Values estimated by a neural network for materials that may not exist:

* tetragonal cesium zinc niobium oxide Cs$_2$ZnNb$_2$O$_7$(001) surface in #113, from the bulk band edges: ML-r2SCAN meta-GGA E$_{vac}$ − E$_{VBM}$ 3.98 eV
* monoclinic CrYO$_4$H(110) surface in #12, from the bulk band edges: ML-r2SCAN meta-GGA E$_{vac}$ − E$_{VBM}$ 6.05 eV
* orthorhombic barium gallium aluminum telluride BaGaAlTe$_4$(010) surface in #46, from the bulk band edges: ML-r²SCAN+rVV10 E$_{vac}$ − E$_{VBM}$ 5.25 eV
* orthorhombic strontium zirconium fluoride Sr$_5$Zr$_3$F$_{22}$(011) surface in #18, from the bulk band edges: ML-r2SCAN meta-GGA E$_{vac}$ − E$_{VBM}$ 8.88 eV
* tetragonal hafnium oxide HfO$_2$(101) surface in #137, from the bulk band edges: ML-HSE06 hybrid DFT E$_{vac}$ − E$_{VBM}$ 8.25 eV
* monoclinic SnTe$_2$O$_6$(011) surface in #14, from the bulk band edges: ML-HSE06 hybrid DFT E$_{vac}$ − E$_{VBM}$ 7.82 eV
* tetragonal Ca$_2$OSe(001) surface in #122, from the bulk band edges: ML-HSE06 hybrid DFT E$_{vac}$ − E$_{VBM}$ 4.97 eV
* triclinic C$_{12}$H$_{16}$N$_2$O(1$\bar{2}$0) surface in #2, from the bulk band edges: ML-r2SCAN meta-GGA E$_{vac}$ − E$_{VBM}$ 5.27 eV
* orthorhombic SnLa$_2$O$_2$Se$_3$(121) surface in #62, from the bulk band edges: ML-r2SCAN meta-GGA E$_{vac}$ − E$_{VBM}$ 5.39 eV
* orthorhombic ZnLiKP$_2$O$_7$(110) surface in #26, from the bulk band edges: ML-HSE06 hybrid DFT E$_{vac}$ − E$_{VBM}$ 7.76 eV
* monoclinic lanthanum titanium oxide La$_2$Ti$_2$O$_7$(310) surface in #12, from the bulk band edges: ML-r2SCAN meta-GGA E$_{vac}$ − E$_{VBM}$ 6.44 eV
* monoclinic yttrium zinc titanium oxide Y$_2$ZnTiO$_6$(011) surface in #14, from the bulk band edges: ML-HSE06 hybrid DFT E$_{vac}$ − E$_{VBM}$ 6.24 eV
* FClO3 in P212121, (001) surface, from the bulk band edges: ML-r²SCAN+rVV10 E$_{vac}$ − E$_{VBM}$ 9.36 eV
* VPS4 in C2/m, (11-1) surface, from the bulk band edges: ML-r²SCAN+rVV10 E$_{vac}$ − E$_{VBM}$ 5.90 eV
* luzonite-type Ga$_3$InAs$_4$(100) surface, from the bulk band edges: ML-r²SCAN+rVV10 E$_{vac}$ − E$_{VBM}$ 4.86 eV
* triclinic yttrium zirconium oxide Y$_4$Zr$_3$O$_{12}$(111) surface in #2, from the bulk band edges: ML-r2SCAN meta-GGA E$_{vac}$ − E$_{VBM}$ 6.58 eV